A fitted model's guesses for possibly hypothetical materials (not first-principles results):

Calculations on tetragonal Ba4Mg10Al3Pd4Pt (P4/nmm, tetragonal) with ML-r2SCAN meta-GGA yield an interband imaginary permittivity ε″ at 1 eV of 31.

With ML-r2SCAN meta-GGA, we obtain for tetragonal ZnScPt2 (P4/mmm, tetragonal) an interband imaginary permittivity ε″ at 1 eV of 22.